ML estimates (not calculations).

Q: What does ML-r²SCAN give for CsBe₄(BO₃)₃ in No. 62?
A: The me* is 0.57 m_e.